Surrogate-model predictions

ML-r2SCAN+rVV10 run on Cs(110)/polar orthorhombic ZrO2(100) stack (remark: this method failed a lab check: work of separation) finished: work of separation = 0.69 J/m2
ML-r2SCAN+rVV10 run on NbAu2(10-10)/tetragonal BaTiO3(100) stack (remark: this method failed a lab check: work of separation) finished: work of separation = 3.27 J/m2
ML-r2SCAN+rVV10 run on Ti2InN(0001)/WC(10-11) stack finished: work of separation = 5.15 J/m2
ML-r2SCAN+rVV10 run on Rb2Se(110)/YTaO4(001) stack finished: work of separation = 0.65 J/m2
ML-r2SCAN+rVV10 run on MgSiAs2(001)/Te(10-10) stack finished: work of separation = 0.87 J/m2
ML-r2SCAN+rVV10 run on hexagonal CdSe(11-20)/CaGeN2(110) stack finished: work of separation = 0.92 J/m2
ML-r2SCAN+rVV10 run on Mg3NF3(100)/Rb2P3(001) stack finished: work of separation = 0.36 J/m2
ML-r2SCAN+rVV10 run on WC(10-10)/TaN(10-10) [P-6m2] stack finished: work of separation = 3.21 J/m2
ML-r2SCAN+rVV10 run on SrCuAs(10-10)/GaSb(110) stack finished: work of separation = 0.7 J/m2
ML-r2SCAN+rVV10 run on CrSb(10-10)/AgAlSe2(101) stack (remark: this method failed a lab check: work of separation) finished: work of separation = 0.87 J/m2
ML-r2SCAN+rVV10 run on Ta2C(01-11)/PdCoO2(0001) stack finished: work of separation = 5.05 J/m2
ML-r2SCAN+rVV10 run on Rh(001)/GaN(10−10) (wurtzite type) stack (remark: this method failed its lab check) finished: work of separation = 2.92 J/m2